Estimated by a model fitted to DFT

{"formula": "zinc-blende CdTe", "case": "Re_Cd–V_Cd pair in the -3 charge state", "xc": "estimated r2SCAN", "activation energy for migration [eV]": 1.57}
{"formula": "rutile TiO2", "case": "Ag_Ti-Re_Ti pair", "xc": "ML-predicted HSE06", "complex binding energy for total charge -3 [eV]": 0.18}
{"formula": "h-BN", "sg": "P63/mmc", "case": "Ge on B's site next to Sr on B's site", "xc": "surrogate HSE06", "remark": "shallow levels aren't counted", "energy of the 0/-1 transition above the valence band top [eV]": 4.06}
{"formula": "orthorhombic HfO2", "sg": "Pca2_1, no. 29", "case": "interstitial vanadium next to molybdenum at the hafnium position", "xc": "surrogate DFT-HSE06", "binding energy (positive if they attract) (Mo_Hf(0) + vanadium_i(+1) → Mo_Hf–vanadium_i(+1)) [eV]": 0.69}